Output of a DFT surrogate for known or invented materials

* La0.5Bi0.5Sc0.5In0.5O3/YLuO3 interface on Ba0.5Pb0.5SnO3(001): an ML model of a dielectric-dependent hybrid+SOC (remark: this method failed a lab check) hole barrier from the first layer into the second 0.2 eV
* amorphous Fe65Hf18Ni11Zr6: ML-r²SCAN (remark: a learned potential made the glass) density 9.5 g/cm³
* amorphous SiO2/HfO2 with an oxide layer of 75% Mg and 25% V: ML-r²SCAN (remark: a learned potential made the glass; this method failed a lab check; the HfO2 is largely crystalline) threshold shift -0.27 V
* monoclinic Ca3PtAu3 (C2/m): ML-r²SCAN estimated band gap 0.0 eV